Estimates from a network trained on simulations for materials that may not exist (not calculations):

ML-HSE06 predicts that a Ni dopant on a Ti site ($\mathrm{Ni_{Ti}}$) in Ti$_{2}$Ca$_{3}$O$_{7}$ (Cmc2$_{1}$) (remark: further charges may be stable) has a transition level ε(-/0) measured down from the CBM of 2.43 eV. ML-r²SCAN+rVV10 with HSE06 band edges gives Li on Hg's site in HgCd3S4 (P-43m) (remark: further charges may be stable) a transition level ε(-/0) measured down from the CBM of 1.57 eV. ML-r²SCAN with HSE06 band edges predicts that Mo on Re's site in LiBa2ReN4 (P21/m) (remark: further charges may be stable) has a transition level ε(-/0) measured down from the CBM of 1.88 eV. ML-r²SCAN with HSE06 band edges predicts that a Ta dopant on an O site ($\mathrm{Ta_{O}}$) in K$_{4}$SnO$_{4}$ (potassium orthostannate) (P$\bar{1}$) (remark: further charges may be stable) has a transition level ε(-/0) measured down from the CBM of 0.31 eV. ML-HSE06 gives K on Ba's site in BaB2Se4 (Cc) (remark: further charges may be stable) a transition level ε(-/0) measured down from the CBM of 2.47 eV. ML-HSE06 predicts that a Sn dopant on an As site ($\mathrm{Sn_{As}}$) in RuTaAs (F$\bar{4}$3m) (remark: further charges may be stable) has a transition level ε(-/0) measured down from the CBM of 1.32 eV. ML-r²SCAN+rVV10 with HSE06 band edges predicts that a Dy dopant on a Zn site ($\mathrm{Dy_{Zn}}$) in Be$_{3}$ZnTe$_{4}$ (P$\bar{4}$m2) (remark: further charges may be stable; 4f levels left out) has a transition level ε(-/0) measured down from the CBM of 0.30 eV. ML-r²SCAN+rVV10 with HSE06 band edges gives a F dopant on a Se site ($\mathrm{F_{Se}}$) in Ge$_{4}$Se$_{9}$ (Pca2$_{1}$) (remark: further charges may be stable) a transition level ε(-/0) measured down from the CBM of 1.19 eV. ML-r²SCAN with HSE06 band edges gives a C dopant on an O site ($\mathrm{C_{O}}$) in RbBePO$_{4}$ (rubidium beryllium phosphate) (Pna2$_{1}$) (remark: further charges may be stable) a transition level ε(-/0) measured down from the CBM of 2.61 eV. ML-r²SCAN with HSE06 band edges gives a native O interstitial ($\mathrm{O_{i}}$) in ScLa$_{3}$O$_{6}$ (Cmc2$_{1}$) (remark: further charges may be stable) a transition level ε(-/0) measured down from the CBM of 3.33 eV. ML-r²SCAN+rVV10 with HSE06 band edges predicts that a Ni dopant on an As site ($\mathrm{Ni_{As}}$) in SbAs$_{2}$S$_{4}$ (P1) (remark: further charges may be stable) has a transition level ε(-/0) measured down from the CBM of 1.28 eV. ML-r²SCAN+rVV10 with HSE06 band edges gives N on Te's site in Cd8Te7Se (F-43m) (remark: further charges may be stable) a transition level ε(-/0) measured down from the CBM of 1.33 eV. ML-r²SCAN+rVV10 with HSE06 band edges predicts that an Al dopant on a Zr site ($\mathrm{Al_{Zr}}$) in ZrHf$_{3}$S$_{8}$ (R$\bar{3}$m) (remark: further charges may be stable) has a transition level ε(-/0) measured down from the CBM of 1.50 eV. ML-HSE06 predicts that a C dopant on an O site ($\mathrm{C_{O}}$) in Lu$_{2}$O$_{4}$ (C2/m) (remark: further charges may be stable) has a transition level ε(-/0) measured down from the CBM of 2.20 eV. ML-DD-RSH-CAM predicts that Fr on Sb's site in Fr2Sb3 (Fmmm) (remark: further charges may be stable) has a transition level ε(-/0) measured down from the CBM of 0.40 eV. ML-HSE06 gives a Mo dopant on an Al site ($\mathrm{Mo_{Al}}$) in AlInSb$_{2}$ (I$\bar{4}$2d) (remark: further charges may be stable) a transition level ε(-/0) measured down from the CBM of 0.40 eV.